According to ML-r²SCAN+rVV10, amorphous P54Sr46 oxide (remark: a learned potential made the glass) has a Young's modulus of 49.1 GPa.
According to ML-r²SCAN+rVV10, As₀.₁₁Te₀.₅₅S₀.₃₄ glass (remark: a learned potential made the glass) has a Young's modulus of 17.5 GPa.
According to ML-r²SCAN+rVV10, Ge₀.₀₉Si₀.₂Se₀.₇₁ glass (remark: a learned potential made the glass) has a Young's modulus of 12.0 GPa.
At the ML-r²SCAN+rVV10 level, silicon zirconium oxynitride glass (Zr/(Si+Zr) = 0.15, N/(N+O) = 0.49) (remark: a learned potential made the glass) shows a Young's modulus of 150 GPa.
According to ML-r²SCAN+rVV10, amorphous Nb54Al23La15Bi8 oxide (remark: a learned potential made the glass) has a Young's modulus of 82 GPa.
According to ML-r²SCAN+rVV10, In₀.₆₉Zr₀.₁₈Mg₀.₁₃O₁.₅₃ glass (remark: a learned potential made the glass) has a Young's modulus of 114 GPa.
At the ML-r²SCAN+rVV10 level, amorphous Si16Te44Se40 (remark: a learned potential made the glass) shows a Young's modulus of 14.9 GPa.
According to ML-r²SCAN+rVV10, Nb₀.₅₈Y₀.₂₅P₀.₁₇O₂.₂₅ glass (remark: a learned potential made the glass) has a Young's modulus of 73 GPa.
According to ML-r²SCAN+rVV10, aluminum silicon oxynitride glass (Si/(Al+Si) = 0.05, N/(N+O) = 0.35) (remark: a learned potential made the glass) has a Young's modulus of 189 GPa.
At the ML-r²SCAN+rVV10 level, amorphous Hf54P37Fe9 oxynitride with 46% N (remark: a learned potential made the glass) shows a Young's modulus of 138 GPa.
At the ML-r²SCAN+rVV10 level, Si₀.₈Bi₀.₂O₁.₉ glass (remark: a learned potential made the glass) shows a Young's modulus of 57 GPa.
According to ML-r²SCAN+rVV10, non-crystalline Hf21Ta9.5Zr1.3O68.3 (remark: a learned potential made the glass) has a Young's modulus of 134 GPa.
According to ML-r²SCAN+rVV10, Si₀.₆₆P₀.₁₉Ca₀.₁₅O₁.₉₄ glass (remark: a learned potential made the glass) has a Young's modulus of 59 GPa.
According to ML-r²SCAN+rVV10, amorphous Si32Y68 (remark: a learned potential made the glass) has a Young's modulus of 66 GPa.
According to ML-r²SCAN+rVV10, Hf₀.₆₆Ti₀.₃₄O₂ glass (remark: a learned potential made the glass) has a Young's modulus of 142 GPa.
According to ML-r²SCAN+rVV10, In₀.₄₄Se₀.₅₆ glass (remark: a learned potential made the glass) has a Young's modulus of 37.2 GPa.
At the ML-r²SCAN+rVV10 level, Zn₀.₅₁Ta₀.₂₅In₀.₂₄O₁.₅ glass (remark: a learned potential made the glass) shows a Young's modulus of 98 GPa.
According to ML-r²SCAN+rVV10, As₀.₃₃C₀.₅H₀.₁₇ glass (1.798 g/cc) (remark: a learned potential made the glass) has a Young's modulus of 70 GPa.
According to ML-r²SCAN+rVV10, amorphous Al83Ba17 oxide (remark: a learned potential made the glass) has a Young's modulus of 103 GPa.
According to ML-r²SCAN+rVV10, lanthanum boron barium tungsten oxynitride glass (B/(La+B+Ba+W) = 0.22, Ba/(La+B+Ba+W) = 0.06, W/(La+B+Ba+W) = 0.03, N/(N+O) = 0.2) (remark: a learned potential made the glass) has a Young's modulus of 68 GPa.
At the ML-r²SCAN+rVV10 level, amorphous Zn64Si36 oxide (remark: a learned potential made the glass) shows a Young's modulus of 80 GPa.
According to ML-r2SCAN meta-GGA, Fe₀.₆₁Ti₀.₁₉P₀.₂ glass (remark: a learned potential made the glass; the modulus is about 15% above a fully relaxed glass's) has a Young's modulus of 145 GPa.
At the ML-r²SCAN+rVV10 level, Hf₀.₆La₀.₂₁Ta₀.₁₉O₁.₉₉ glass (remark: a learned potential made the glass) shows a Young's modulus of 120 GPa.
At the ML-r²SCAN+rVV10 level, La₀.₆₆Y₀.₂₁Hf₀.₁₃O₁.₅₆ glass (remark: a learned potential made the glass) shows a Young's modulus of 89 GPa.